Wherever a method is named below, the value is a machine-learned estimate of what it would give, not a calculation or measurement. Some random noise has been added.

In the case of silicon containing interstitial N attached to the BeV complex, the interstitial binding energy (relative to the existing neutral cluster and a distant neutral interstitial, positive if bound) from ML-HSE06 is 4.73 eV.
ML-HSE06 trapping energy (energy released when the neutral cluster binds one more neutral interstitial) for one Fe atom in an interstitial position added to the vacancy-centred SbV cluster in Ge (Fd-3m): 3.5 eV.
The complex binding energy (sum of the two neutral formation energies minus that of the neutral pair) that ML-HSE06 assigns to interstitial O immediately neighbouring a single B atom replacing Si in SiGe is 0.15 eV.
ML-HSE06 predicts the binding energy (cost of moving the two defects far apart, all species neutral) for an extra Cl atom between lattice sites paired with interstitial H at nearest-neighbour distance in Si (Fd-3m) to be 1.1 eV.
The interstitial trapping energy that ML-HSE06 assigns to the defect in Ge made by adding Nb at an interstitial site to the Al4V cluster (remark: all defects neutral) is 2.59 eV.
The table lists the ML-HSE06 neutral-state binding energy for a single Nb interstitial immediately neighbouring one vanadium atom in an interstitial position in SiGe, ordered as zinc blende (the real alloy is random) as 0.7 eV.
[ML-HSE06] The interstitial-to-cluster binding energy for a single N interstitial held at the vacancy-dopant cluster As4V in Si (remark: all defects neutral) is about 0.04 eV.
Applied to a dopant-vacancy complex of composition Ga2SV in germanium (remark: all defects neutral), ML-HSE06 gives the overall binding energy as 4.1 eV.
Using ML-HSE06, we find that the interstitial detachment energy (cost of moving the added interstitial far from the cluster, all species neutral) for Ge containing interstitial Nb attached to the Si4V cluster is 3.92 eV.
Result for the dopant-decorated vacancy Ga3InV in Si (Fd-3m), ML-HSE06 level, total binding energy (fully separated minus clustered, neutral charge states throughout): 5.8 eV.
In this work, the vacancy-dopant cluster binding energy (amount by which the neutral cluster lies below all its isolated neutral parts) for the AlTe3V complex in Si (Fd-3m) at the ML-HSE06 level is 9.4 eV.
As for the nearest-neighbour configuration of the Ga-on-Si substitution and the Cu_i defect in SiGe, the pair dissociation energy (energy needed to split the neutral pair into isolated neutral defects) with ML-HSE06 comes out at 1.57 eV.
For reference, the ML-HSE06 defect binding energy (pair and separate parts all uncharged, positive means bound) for SiGe, ordered as zinc blende (the real alloy is random) with Ru substituting for Ge sitting right next to Br at a site normally held by Ge is 1.9 eV.
ML-HSE06 | a defect pair in SiGe, ordered as zinc blende (the real alloy is random) with La occupying one Si site next to In at a site normally held by Ge | binding energy (drop in energy from two distant neutral defects to one neutral pair) | 0.9 eV
In ML-HSE06, the binding energy (neutral pair relative to its separate neutral parts, positive if bound) associated with Ca substituting for Ge and La at a site normally held by Ge side by side in SiGe (F-43m) is about 1.9 eV.
The short answer is that the ML-HSE06 pairwise binding energy for the Ni interstitial in the first coordination shell of one Fe atom in an interstitial position in Si (Fd-3m) (remark: all defects neutral) is about 1.1 eV.
